Ba3Zr2Si15Au5 (I4mm)
functional: ML-r²SCAN
reflectance (450 nm): 52.6 %

ScVAl<sub>2</sub> (P4/mmm)
functional: ML-r²SCAN
reflectance (450 nm): 51.3 %

MnPt<sub>5</sub>P (R-3)
functional: ML-r²SCAN
reflectance (450 nm): 55.7 %

Hf<sub>2</sub>PtAs (P2<sub>1</sub>/m)
functional: ML-r²SCAN
reflectance (450 nm): 42.6 %

Sc<sub>4</sub>CoRh<sub>3</sub> (P4/mmm)
functional: ML-r²SCAN
reflectance (450 nm): 36.1 %

SrFe<sub>4</sub>In<sub>6</sub> (P-6m2)
functional: ML-r²SCAN
reflectance (450 nm): 56.5 %

Mg<sub>43</sub>In<sub>5</sub>Sn<sub>9</sub> (Cmcm)
functional: ML-r²SCAN
reflectance (450 nm): 77.8 %

Ce<sub>6</sub>CTa<sub>3</sub>S<sub>2</sub> (C2/m)
functional: ML-r2SCAN+rVV10
reflectance (450 nm): 46.5 %